At the ML-r²SCAN+rVV10 level, orthorhombic La4O4Se3(110) on zinc-blende BeTe(100) shows an interface dipole potential of -1.61 eV.
At the ML-r²SCAN+rVV10 level, B20 PdGa(111) on tetragonal LaCuOS(001) shows an interface dipole potential of 0.30 eV.
At the ML-r²SCAN+rVV10 level, Pmn21 WTe2(001) on Fm-3m Na2Te(110) shows an interface dipole potential of 0.26 eV.
At the ML-r²SCAN+rVV10 level, cubic SrTiO3(100) on zircon-type YVO4(110) shows an interface dipole potential of -0.38 eV.
At the ML-r²SCAN+rVV10 level, orthorhombic Sc2Se3(001) on cubic InAs(110) shows an interface dipole potential of -0.01 eV.
According to ML-r²SCAN+rVV10, tetragonal Na2HgO2(001) on trigonal Cs2PtC2(11-20) has an interface dipole potential of 0.37 eV.
At the ML-r²SCAN+rVV10 level, perovskite CaSnO3(010) on rhombohedral RbLaO2(0001) shows an interface dipole potential of 2.22 eV.
At the ML-r²SCAN+rVV10 level, rhombohedral PrAlO3(11-20) on trigonal Pr2O3(01-11), coincidence cell 3 shows an interface dipole potential of 0.76 eV.
According to ML-r²SCAN+rVV10, perovskite KMgH3(100) on rhombohedral GeTe(11-20) has an interface dipole potential of -1.68 eV.
According to ML-r²SCAN+rVV10, cubic CdSe(110) on cubic ZrO2(110) has an interface dipole potential of 1.42 eV.
According to ML-r²SCAN+rVV10, P-4m2 CdZnTe2(112) [zincblende (110)] on I41/a BaWO4(001) has an interface dipole potential of 0.66 eV.
At the ML-r²SCAN+rVV10 level, Fm-3m SrCl2(111) on F-43m GaAs(111)A, fit 2 shows an interface dipole potential of -0.30 eV.
At the ML-r²SCAN+rVV10 level, F-43m ZnSe(110) on Pbcm CaNb2O4(010) shows an interface dipole potential of 1.61 eV.
According to ML-r²SCAN+rVV10, trigonal CaO2H2(0001) on CaFe2O4-type SrY2O4(100) has an interface dipole potential of -0.54 eV.
According to ML-r²SCAN+rVV10, P-3m1 Ta2C(0001) on P42/mnm ZnF2(100) has an interface dipole potential of -0.64 eV.
According to ML-r²SCAN+rVV10, P-6m2 InSe(0001) on P3221 SiO2(01-11), fit 2 has an interface dipole potential of -1.45 eV.
According to ML-r²SCAN+rVV10, C2/m Zn2V2O7(110) on I-42d ZnSiAs2(100) has an interface dipole potential of 0.18 eV.
According to ML-r²SCAN+rVV10, P-3m1 MgO2H2(0001) on P-3m1 CaI2(0001) has an interface dipole potential of -0.03 eV.
At the ML-r²SCAN+rVV10 level, trigonal SrMg2Bi2(0001) on rhombohedral BaTiO3(11-20), coincidence cell 2 shows an interface dipole potential of 0.34 eV.
According to ML-r²SCAN+rVV10, cubic CsCl(110) on tetragonal Cu2CdGeSe4(001) has an interface dipole potential of -1.24 eV.
According to ML-r²SCAN+rVV10, Fd-3m YRh2(110) on Pbca PdS2(001) has an interface dipole potential of -0.88 eV.
At the ML-r²SCAN+rVV10 level, tetragonal SrHCl(001) on rhombohedral BiAlO3(11-20) shows an interface dipole potential of 0.05 eV.
According to ML-r²SCAN+rVV10, rock-salt MgO(100) on rhombohedral LaAlO3(01-12), coincidence cell 3 has an interface dipole potential of 0.68 eV.
According to ML-r²SCAN+rVV10, I4/mmm KAgO(110) on Pnma PbBr2(001) has an interface dipole potential of -1.95 eV.
At the ML-r²SCAN+rVV10 level, Pm-3m SrMnO3(110) on P21/c ZrO2(11-1) shows an interface dipole potential of -0.47 eV.
At the ML-r²SCAN+rVV10 level, Fm-3m BaSe(100) on I41/a BaAu2O4(112) shows an interface dipole potential of -1.43 eV.
According to ML-r²SCAN+rVV10, hexagonal LaSeF(0001) on tetragonal Cu2S(100) has an interface dipole potential of -0.61 eV.
According to ML-r²SCAN+rVV10, P-6m2 TaN(10-10) on Pna21 BiInO3(100) has an interface dipole potential of 0.89 eV.
At the ML-r²SCAN+rVV10 level, hexagonal La(0001) on cubic SrTe(100) shows an interface dipole potential of 0.87 eV.
According to ML-r²SCAN+rVV10, cubic PbS(111) on trigonal SrZn2As2(0001) has an interface dipole potential of -0.90 eV.
According to ML-r²SCAN+rVV10, trigonal Ni2In3(01-11) on HfO2(010) [Pbca] has an interface dipole potential of -0.15 eV.
According to ML-r²SCAN+rVV10, C2/m Ga4GeO8(20-1) on F-43m ZnSe(110) has an interface dipole potential of 0.56 eV.